ML estimates (not first-principles results)

monoclinic YMn3Tl6AgTe8 (Cm, no. 8)
functional: ML-r²SCAN
E_g (r2SCAN, no SOC): 1.1 eV

K2Pb3Br8 (C2/m)
functional: ML-r²SCAN
E_g (r2SCAN, no SOC): 3.6 eV

Cs4Y6Si6Se2O27 (C2/m)
functional: ML-r²SCAN
E_g (r2SCAN, no SOC): 4.1 eV

triclinic K2CeBi2O6 (P1, no. 1)
functional: ML-r²SCAN
E_g (r2SCAN, no SOC): 2.0 eV

Rb3Mn2P5S18 (P-1)
functional: ML-r²SCAN
E_g (r2SCAN, no SOC): 0.7 eV

Tm2Sc3Te5Br3F2 (P-1)
functional: ML-r²SCAN
remark: 4f levels left out
E_g (r2SCAN, no SOC): 0.9 eV

monoclinic Cs2YScS4 (P2_1, no. 4)
functional: ML-r²SCAN
E_g (r2SCAN, no SOC): 2.6 eV

tetragonal BaSr2As2 (I4/mmm, no. 139)
functional: ML-r²SCAN
E_g (r2SCAN, no SOC): 1.2 eV

rhombohedral B16H39NaO6Si3 (R3, no. 146)
functional: ML-r²SCAN
E_g (r2SCAN, no SOC): 5.4 eV

SrWON2 (P1)
functional: ML-r²SCAN
E_g (r2SCAN, no SOC): 0.8 eV

K3ScSb2 (Ibam)
functional: ML-r²SCAN
E_g (r2SCAN, no SOC): 1.4 eV

BaRu(OH)6 (P21/c)
functional: ML-r²SCAN
E_g (r2SCAN, no SOC): 1.2 eV